Estimates, from a fitted model

For each compound: ML-estimated linear thermal expansion coefficient [10⁻⁶ K⁻¹]; ML-estimated θ_D [K]
K$_4$In$_3$ClO$_8$: 21, 329
GdGa0.7Mg0.3O3 [Pnma]: 9, 483
TiTe2O8: 6.1, 493
Nb$_{2.884}$Cr$_{0.1}$Al$_{0.964}$Si$_{0.052}$: 8, 314
Ag$_2$NiSe$_2$O$_8$: 16, 263
Lu6Sn7Se2S21: 10, 243
La$_{0.01}$Yb$_{0.99}$PO$_4$: 6.9, 491
TiGeO4: 6.9, 675
Fe$_{1.53}$Rh$_{0.47}$ [Pm$\bar{3}$m]: 10, 370
CsTl(SO4)2: 22, 218
Cu$_{0.7}$Pd$_{0.3}$Cl: 12, 184
Cu$_{0.88}$Co$_{0.12}$: 16, 347
SiIn6Te10: 13, 157
Rb$_{10}$Ge$_4$O$_{13}$: 22, 242
SrCeHgS3: 13, 227
As$_2$S$_2$O$_3$: 24, 219
CsLu(TeO4)2: 11, 291
Nd2Mg15Ge2: 20, 330
Zn0.65Ga0.35: 23, 313
Tb2Zr2O7: 9, 521
CsTi$_2$BiO$_6$: 9, 339
Sr$_3$Bi$_2$Te$_6$: 17, 177
BHfInTi: 9, 348
Eu$_2$NiH$_6$: 18, 336
Ti$_2$InC$_{0.5}$N$_{0.5}$: 9, 501
Cu$_{0.3}$Mg$_{2.7}$B$_2$O$_6$ [Pnnm]: 9, 720
PrGaSi$_2$O$_7$: 6.2, 506
Na$_{0.9}$K$_{0.1}$Cl: 40, 302
Ca$_2$PHO$_5$: 11, 504
Ti$_{0.94}$Mg$_{0.06}$O$_2$: 7.2, 703
KHf$_2$BiO$_6$: 6.7, 402
KYMo$_2$O$_8$ [C2/c]: 13, 334